# Values estimated by a neural network (not simulated directly)

[ML-r²SCAN+rVV10] tetragonal Ta₂RuB₂ in P4/mnc: imaginary part of the dielectric constant due to interband transitions at 5 eV = 12.4